Please note that all values here are machine-learned estimates of the indicated method's results, not actual calculations or measurements. Some random noise has been added.

According to ML-estimated r2SCAN+rVV10, the work of separation (relaxed separated slabs minus the joined interface, per unit area, with the impurity on its preferred side) for Sn(100)/LaGaO3(120) (orthorhombic perovskite structure) with a sheet density of 1.4e15 C atoms per cm² between film and substrate (remark: this method failed a lab check: a work of adhesion's change between two substrates) equals 0.4 J/m².
Evaluating the binding energy (separated minus paired, all defects neutral) for the 1NN complex of the Au-on-W substitution with a single Ge atom replacing W in monolayer WS2 with ML-estimated HSE06 gives 1.24 eV.
The binding energy (cost of moving the two defects far apart, all species neutral) for a single W atom replacing Ge and the Cu_Si substitutional defect side by side in SiGe, according to ML-estimated HSE06, is about 0.7 eV.
For the N interstitial and an interstitial Pd atom in adjacent positions in the germanium lattice, the ML-estimated HSE06 binding energy (energy released when two neutral defects form a neutral pair) is about 1.2 eV.
Based on ML-estimated r2SCAN, the dopant segregation energy (best interface site relative to the semiconductor interior, negative if the interface is preferred) for C substituting for Si at the K/Si(001) interface (remark: an idealized interface) is estimated at -0.2 eV.
The ML-estimated r2SCAN+rVV10 functional places the relaxed separation work for Os(0001) deposited over 7.2 atoms/nm² of H on RuSi(110) (caesium chloride structure) (remark: this method has passed no lab check, and failed one on pairs that react) at 3.3 J/m².
System: RuAl(110) on Y-ended YB2(11-21) (aluminium diboride structure) with 1.1e15 atoms/cm² of Al trapped beneath the film (remark: this method has passed no lab check, and failed one on pairs that react); functional: ML-estimated r2SCAN+rVV10; relaxed interfacial work of separation: about 2.9 J/m2.
Turning to the TaB2/Si(111) heterointerface hosting Bi on a host lattice site (remark: an idealized interface), the ML-estimated r2SCAN best-site segregation energy (interface minus semiconductor interior) amounts to -0.7 eV.
